ML-r2SCAN+rVV10 predicts that La2Te3 (dilanthanum tritelluride) (Fddd, #70) (300 K) has a frequency below which heat is carried (50%) of 26 cm-1.